* YPd₆Au₅ (Cmmm, orthorhombic): ML-r²SCAN G 42.7 GPa